Estimates, from a fitted model

Lab notebook, p. 12: Mg0.999Bi0.001MoO4, ML-estimated thermal conductivity = 0.0245 W/(cm K)